## Tl(0001) in contact with ZnWO4(010)
ML-r2SCAN+rVV10 results
remark: this method failed a lab check
interfacial work of separation: 0.48 J/m²

## Bi(0001) in contact with BaSO4(001)
ML-r2SCAN+rVV10 results
remark: this method failed a lab check
interfacial work of separation: 0.22 J/m²

## CoAl(110) in contact with Y2O3(110)
ML-r2SCAN+rVV10 results
remark: this method failed a lab check
interfacial work of separation: 1.31 J/m²

## Sb(0001) in contact with B-ended Ta2B(001)
ML-r2SCAN+rVV10 results
remark: this method failed a lab check
interfacial work of separation: 1.40 J/m²

## Pt3Sn(111) on Al2O3(0001) (corundum structure)
ML-r2SCAN+rVV10 results
remark: this method failed a lab check
interfacial work of separation: 1.24 J/m²

## Al(111) in contact with IrO2(101)
ML-r2SCAN+rVV10 results
remark: this method failed a lab check
interfacial work of separation: 3.87 J/m²

## Rh(111) in contact with MoSi2(001)
ML-r2SCAN+rVV10 results
remark: this method failed a lab check
interfacial work of separation: 5.08 J/m²

## Cd(0001) on Al-ended Nb2AlC(0001) (211 MAX structure)
ML-r2SCAN+rVV10 results
remark: this method failed a lab check
interfacial work of separation: 1.73 J/m²

## Ga(010) in contact with Pt2Si(112)
ML-r2SCAN+rVV10 results
remark: this method failed a lab check
interfacial work of separation: 2.56 J/m²

## V(110) in contact with MoSi2(001)
ML-r2SCAN+rVV10 results
remark: this method failed a lab check
interfacial work of separation: 4.85 J/m²

## Bi(0001) in contact with Ti-ended Ti2SnC(0001)
ML-r2SCAN+rVV10 results
remark: this method failed a lab check
interfacial work of separation: 1.96 J/m²

## Pb(111) in contact with VB(111)
ML-r2SCAN+rVV10 results
remark: this method failed a lab check
interfacial work of separation: 1.79 J/m²

## TiAl(101) in contact with Ti-ended TiB2(0001)
ML-r2SCAN+rVV10 results
remark: this method failed a lab check
interfacial work of separation: 4.39 J/m²

## Pt(111) in contact with TaSi2(0001)
ML-r2SCAN+rVV10 results
remark: this method failed a lab check
interfacial work of separation: 5.23 J/m²

## CuAu(101) on BaWO4(101) (scheelite structure)
ML-r2SCAN+rVV10 results
remark: this method failed a lab check
interfacial work of separation: 0.49 J/m²

## Sr(111) in contact with Mg-ended MgB2(0001)
ML-r2SCAN+rVV10 results
remark: this method failed a lab check
interfacial work of separation: 1.35 J/m²